glassy 78.3SiO₂–15.9MgO–5.8B₂O₃ (mol%) by ML-r²SCAN with HSE06's shift (remark: a learned potential made the glass; this method failed a lab check) -> estimated Tauc gap 7.00 eV
glassy 44.3Al₂O₃–19.7Na₂O–36.1SiO₂ (mol%) by ML-r²SCAN with HSE06's shift (remark: a learned potential made the glass; this method failed a lab check) -> estimated Tauc gap 5.61 eV
glassy Sb₁₂In₅Ge₇₇Si₆ by ML-r²SCAN with HSE06's shift (remark: a learned potential made the glass; this method failed a lab check) -> estimated Tauc gap 0.34 eV
glassy 75SnO₂–8.7In₂O₃–16.3WO₃ (mol%) by ML-r²SCAN with HSE06's shift (remark: a learned potential made the glass; this method failed a lab check) -> estimated Tauc gap 3.04 eV
amorphous Al72Ti28 oxide by ML-r²SCAN with HSE06's shift (remark: a learned potential made the glass; this method failed a lab check) -> estimated Tauc gap 4.32 eV
amorphous Sn43In29Ge28 oxide by ML-r²SCAN with HSE06's shift (remark: a learned potential made the glass; this method failed a lab check) -> estimated Tauc gap 2.48 eV
amorphous Hf58P35Ni7 oxide by ML-r²SCAN with HSE06's shift (remark: a learned potential made the glass; this method failed a lab check) -> estimated Tauc gap 5.65 eV
amorphous Ni78Si22 oxide by ML-r²SCAN with HSE06's shift (remark: a learned potential made the glass; this method failed a lab check) -> estimated Tauc gap 4.31 eV
amorphous Si55P24Ca21 oxide by ML-r²SCAN with HSE06's shift (remark: a learned potential made the glass; this method failed a lab check) -> estimated Tauc gap 7.19 eV
amorphous As41Sb30Se14Te15 by ML-r²SCAN with HSE06's shift (remark: a learned potential made the glass; this method failed a lab check) -> estimated Tauc gap 0.54 eV
glassy As₂₅Ge₂₀Sn₁₂Se₄₃ by ML-r²SCAN with HSE06's shift (remark: a learned potential made the glass; this method failed a lab check) -> estimated Tauc gap 0.93 eV
amorphous Si28Ge13Se44S15 by ML-r²SCAN with HSE06's shift (remark: a learned potential made the glass; this method failed a lab check) -> estimated Tauc gap 1.95 eV
glassy 64HfO₂–36GeO₂ (mol%) by ML-r²SCAN with HSE06's shift (remark: a learned potential made the glass; this method failed a lab check) -> estimated Tauc gap 5.21 eV
glassy 61.8SiO₂–25.8WO₃–12.4La₂O₃ (mol%) by ML-r²SCAN with HSE06's shift (remark: a learned potential made the glass; this method failed a lab check) -> estimated Tauc gap 4.65 eV
amorphous Ti44Al42Ta14 oxide by ML-r²SCAN with HSE06's shift (remark: a learned potential made the glass; this method failed a lab check) -> estimated Tauc gap 4.23 eV
amorphous Ti55La40P5 oxide by ML-r²SCAN with HSE06's shift (remark: a learned potential made the glass; this method failed a lab check) -> estimated Tauc gap 4.41 eV